These calculated values have been blurred a little, so none is exact

C on O's site next to C on O's site in HfO2 (space group Pca21) was studied in approximate HSE06 (remark: a level of C_O–C_O may be missing), where its transition level above valence band (+2/+1) equals 3.6 eV.

An Al–B defect pair (Al_Si–B_Si) in 4H-silicon carbide was studied in approximate HSE06, where its binding energy (positive if they attract) (Al_Si(-1) + B_Si(-1) → Al_Si–B_Si(-2)) equals -0.87 eV.

A C–K defect pair (C_Si–K_i) in quartz (silicon dioxide) (space group P3221) was studied in approximate HSE06, where its binding energy (positive if they attract) (C_Si(0) + K_i(0) → C_Si–K_i(0)) equals 2.38 eV.

Within approximate HSE06, a P–Sc defect pair (P_N–Sc_Ga) in gallium(III) nitride is found to have a transition level above valence band (+1/0) of 0.41 eV.